Surrogate-model predictions

crystal & theory & remark & work of separation [J/m²] \\
\hline
P63/mmc Er(10-11) on Fm-3m La(111) & surrogate r²SCAN+rVV10 & - & 1.9 \\
cubic ZnS(111)B/PbSe(111) interface & surrogate r²SCAN+rVV10 & - & 0.74 \\
Cs$_{2}$O(0001)/RbLuSe$_{2}$(0001) interface & surrogate r²SCAN+rVV10 & - & 0.15 \\
MoSi$_{2}$(101) (molybdenum disilicide structure) covered by Ru(0001) & surrogate r²SCAN+rVV10 & this method has passed no lab check, and failed one on pairs that react & 4.6 \\
Ru$_{2}$B$_{3}$(10-12)/Y$_{3}$Ge$_{5}$(010) interface & surrogate r²SCAN+rVV10 & - & 3.37 \\
α-W(100)/V$_{8}$N(100) interface & surrogate r²SCAN+rVV10 & - & 6.29 \\
Ag$_{2}$F(10-10)/SrTe(100) interface & surrogate r²SCAN+rVV10 & this method failed a lab check: work of separation & 1.2 \\
SrPd$_{2}$(100)/Cr$_{5}$B$_{3}$(101) interface & surrogate r²SCAN+rVV10 & - & 3.2 \\